crystal	space group	functional	result
monoclinic Ru2SnTe6	C2/m, No. 12	ML-r²SCAN+rVV10	ħω_p 1.87 eV
hexagonal Zn3AsTe2	P6_3mc, No. 186	ML-r²SCAN+rVV10	ħω_p 2.89 eV
tetragonal GaMnZr2	P4/mmm, No. 123	ML-r2SCAN	ħω_p 3.14 eV
Mg2PtSn	Cmc21	ML-r2SCAN	ħω_p 4.35 eV
monoclinic Zr5Nb2Ti5	C2/m, No. 12	ML-r²SCAN, from the Fermi surface	mean intraband plasma frequency 2.66 eV
FeRu5Al4	P4/mmm	ML-r2SCAN	ħω_p (r²SCAN) 4.92 eV
monoclinic Fe2Rh5GeB2	C2, No. 5	ML-r2SCAN	ħω_p 2.54 eV
tetragonal AuMg5	P4/mmm, No. 123	ML-r2SCAN	ħω_p 7.24 eV
orthorhombic Sn28Ba2Sb19Se6O9	Amm2, No. 38	ML-r2SCAN	ħω_p 1.64 eV
orthorhombic Ta2Ce2Ge2Se3	Pmma, No. 51	ML-r²SCAN+rVV10	ħω_p 2.36 eV
rhombohedral Co18GaSc2Th6La5	R3m, No. 160	ML-r2SCAN	ħω_p 1.76 eV
BaIr2Al3	Cmcm	ML-r2SCAN	ħω_p 3.18 eV
cubic Ga5Ni3Mg2	P-43m, No. 215	ML-r2SCAN	ħω_p 4.43 eV
C15 Os2Pr	-	ML-r2SCAN	ħω_p 3.86 eV
TiZrPd6	Pmm2	ML-r2SCAN	ħω_p 3.31 eV
rhombohedral Sn2Te5	R-3m, No. 166	ML-r2SCAN	ħω_p 5.63 eV
monoclinic Ga7Te2As2Pd22	C2/m, No. 12	ML-r2SCAN	ħω_p 3.09 eV
La2PdPt3Ga2	C2/m	ML-r2SCAN	ħω_p 3.65 eV
trigonal Ti3CAs2	P-3m1, No. 164	ML-r2SCAN	ħω_p 3.34 eV
Mo4Mn2Al3P3	C2/c	ML-r2SCAN	ħω_p 1.96 eV
monoclinic Ba6P2O	P2_1/c, No. 14	ML-r2SCAN	ħω_p (r²SCAN) 0.95 eV
orthorhombic La2InCuGe6Rh3	Cmcm, No. 63	ML-r2SCAN	ħω_p 3.64 eV
monoclinic InMn2Ge	P2_1/m, No. 11	ML-r2SCAN	ħω_p 3.25 eV
monoclinic VNiTe4	P2/m, No. 10	ML-r²SCAN+rVV10, from the Fermi surface	mean intraband plasma frequency 2.71 eV